## monoclinic GeW2S6 (P2_1/c, no. 14), (10-1)-oriented surface
ML-r2SCAN results
surface energy per unit area: 0.35 J m-2